Surrogate-model predictions

estimated r²SCAN+rVV10 run on film of Co2Al9(011) (P21/c) on Mg(10-11) (P63/mmc) finished: work of separation = 1.9 J m-2
estimated r²SCAN+rVV10 run on Pm-3n Mo3Ge(100) on Cmcm Ca3VN3(100) (remark: this method failed a lab check: work of separation) finished: work of separation = 1.8 J m-2
estimated r²SCAN+rVV10 run on film of BaNbO3(110) (Pm-3m) on Ca3WO6(001) (P21/c) (remark: this method failed a lab check: work of separation) finished: work of separation = 1.7 J m-2
estimated r²SCAN+rVV10 run on film of TmIn3(100) (Pm-3m) on Co2FeSi(100) (Fm-3m) finished: work of separation = 3.2 J m-2
estimated r²SCAN+rVV10 run on film of TiAl3(001) (I4/mmm) on CuAlTe2(001) (I-42d) (remark: this method failed a lab check: work of separation) finished: work of separation = 1.8 J m-2
estimated r²SCAN+rVV10 run on film of Mo3Ga(111) (Pm-3n) on VB(111) (Cmcm) finished: work of separation = 4.6 J m-2
estimated r²SCAN+rVV10 run on film of Ti2GaN(0001) (P63/mmc) on KCl(110) (Fm-3m) (remark: this method failed a lab check: work of separation) finished: work of separation = 0.6 J m-2
estimated r²SCAN+rVV10 run on film of Mo2B(211) (I4/mcm) on HfS2(0001) (P-3m1) (remark: this method failed a lab check: work of separation) finished: work of separation = 1.2 J m-2
estimated r²SCAN+rVV10 run on P-3m1 Sc2C(10-10) on Pm-3m HoHg(111) finished: work of separation = 2.3 J m-2
estimated r²SCAN+rVV10 run on film of Ti2AlN(0001) (P63/mmc) on Ta2B(101) (I4/mcm) finished: work of separation = 4.6 J m-2
estimated r²SCAN+rVV10 run on film of Ga2Se3(010) (Cc) on AlSb(110) (F-43m) finished: work of separation = 0.6 J m-2
estimated r²SCAN+rVV10 run on film of Ca(110) (Fm-3m) on K2PtS2(011) (Immm) (remark: this method failed a lab check: work of separation) finished: work of separation = 0.6 J m-2
estimated r²SCAN+rVV10 run on film of OsAs2(010) (Pnnm) on BaPdS2(110) (Cmcm) finished: work of separation = 0.9 J m-2
estimated r²SCAN+rVV10 run on film of Na(100) (Im-3m) on Bi(01-12) (R-3m) finished: work of separation = 0.8 J m-2
estimated r²SCAN+rVV10 run on film of CoSi2(110) (Fm-3m) on NaCl(110) (Fm-3m) (remark: this method failed a lab check: work of separation) finished: work of separation = 0.6 J m-2
estimated r²SCAN+rVV10 run on film of SrY2O4(001) (Pnma) on CdBr2(0001) (P63mc) finished: work of separation = 0.4 J m-2
estimated r²SCAN+rVV10 run on film of InNbO4(11-1) (P2/c) on ZnS(10-10) (P63mc) [4H polytype] finished: work of separation = 0.8 J m-2
estimated r²SCAN+rVV10 run on Pd(111) in contact with LaPO4(001) (remark: this method failed a lab check: a work of adhesion's change between two substrates) finished: work of separation = 0.9 J m-2
estimated r²SCAN+rVV10 run on film of CuInSe2(101) (I-42d) on LiI(110) (Fm-3m) finished: work of separation = 0.3 J m-2
estimated r²SCAN+rVV10 run on I4/mmm WSi2(110) on Fm-3m Co(100) finished: work of separation = 4.4 J m-2
estimated r²SCAN+rVV10 run on film of BaAg5(10-10) (P6/mmm) on BaO(100) (Fm-3m) (remark: this method failed a lab check: work of separation) finished: work of separation = 0.7 J m-2
estimated r²SCAN+rVV10 run on film of RuAl(110) (Pm-3m) on YSF(0001) (P63/mmc) (remark: this method failed a lab check: work of separation) finished: work of separation = 0.6 J m-2
estimated r²SCAN+rVV10 run on film of YbIn(110) (Pm-3m) on MgF2(110) (P42/mnm) (remark: this method failed a lab check: work of separation) finished: work of separation = 0.9 J m-2
estimated r²SCAN+rVV10 run on film of MgSe2(110) (Pa-3) on CdZnTe2(100) (P-4m2) [zincblende (110)] finished: work of separation = 0.8 J m-2
estimated r²SCAN+rVV10 run on film of PrH2(111) (Fm-3m) on Ti2N(111) (P42/mnm) finished: work of separation = 2 J m-2
estimated r²SCAN+rVV10 run on film of Ru(10-11) (P63/mmc) on VH2(110) (Fm-3m) finished: work of separation = 4 J m-2
estimated r²SCAN+rVV10 run on film of LuS(100) (Fm-3m) on RbLaS2(10-11) (R-3m) (remark: this method failed a lab check: work of separation) finished: work of separation = 0.4 J m-2
estimated r²SCAN+rVV10 run on film of Fe(110) (Im-3m) on GaAs(111)B (F-43m) (remark: this method failed a lab check: work of separation) finished: work of separation = 2.6 J m-2
estimated r²SCAN+rVV10 run on Fm-3m HgPo(110) on Pm-3m TaIr3(110) finished: work of separation = 3 J m-2
estimated r²SCAN+rVV10 run on film of CrB(111) (Cmcm) on La2O2Se(0001) (P-3m1) (remark: this method failed a lab check: work of separation) finished: work of separation = 1.2 J m-2
estimated r²SCAN+rVV10 run on film of PdCoO2(0001) (R-3m) on YSi2(10-11) (P6/mmm) finished: work of separation = 4.4 J m-2
estimated r²SCAN+rVV10 run on film of Ge(100) (Fd-3m) on BiOI(001) (P4/nmm) finished: work of separation = 0.3 J m-2